A fitted model's guesses (not simulated directly).

According to ML-r²SCAN, quasi-harmonic to first order, intermetallic ZrNi2 in P-6m2, no. 187 has a r2SCAN-calculated average linear thermal expansivity at T = 300 K of 11 ×10⁻⁶ K⁻¹.
At the ML-r2SCAN level, intermetallic SrMg11 in P4/mmm, no. 123 shows a bulk modulus B0 of 35 GPa.
According to ML-r2SCAN, a (100)-oriented surface of lutetium aluminum rhodium oxide Lu2Al3Rh3O13 in I4/mmm, no. 139 has a WF of 5.4 eV.
According to an ML model of a dielectric-dependent hybrid+SOC, the CaZrO3/AgTaO3 heterojunction on a (001) Ba0.5Sr0.5TiO3 substrate (remark: this method failed a lab check) has a conduction band offset of AgTaO3 with respect to CaZrO3 of -1.9 eV.